Values estimated by a neural network for possibly hypothetical materials.

Task: estimate the ML-hybrid DFT (HSE06) result for the orthorhombic TaTiGdO$_{6}$ (001) surface (space group P2$_{1}$2$_{1}$2$_{1}$, no. 19) (from the bulk band edges).
Answer: ionization energy 8.62 eV

Q: What does ML-DFT (r2SCAN) give for the monoclinic ordered Sr$_{0.5}$Ca$_{0.5}$H$_{2}$ (10-1) surface (space group P2$_{1}$/m, no. 11) (from the bulk band edges)?
A: The ionization energy is 4.62 eV.

Task: estimate the ML-hybrid DFT (HSE06) result for the rhombohedral Ba$_{2}$HgO$_{3}$ (10-14) surface (space group R-3m, no. 166) (from the bulk band edges).
Answer: ionization energy 4.71 eV

Q: What does ML-hybrid DFT (HSE06) give for the (10-10) surface of Gd3AgSiS7 (space group P63) (from the bulk band edges)?
A: The ionization energy is 6.26 eV.

Task: estimate the ML-DFT (r2SCAN) result for the hexagonal InCdLa$_{3}$S$_{7}$ (10-10) surface (space group P6$_{3}$, no. 173) (from the bulk band edges).
Answer: ionization energy 5.80 eV

Task: estimate the ML-r²SCAN+U result for the orthorhombic Nb$_{2}$SrO$_{6}$ (010) surface (space group Pbcn, no. 60) (from the bulk band edges).
Answer: ionization energy 7.67 eV

Q: What does ML-r²SCAN+U give for the triclinic Cs$_{2}$Mn(STe$_{4}$)$_{2}$·2H$_{2}$O (103) surface (space group P-1, no. 2) (from the bulk band edges)?
A: The ionization energy is 4.58 eV.

Task: estimate the ML-DFT (r2SCAN) result for the diopside-type MgCaGe$_{2}$O$_{6}$ (010) surface (from the bulk band edges).
Answer: ionization energy 7.59 eV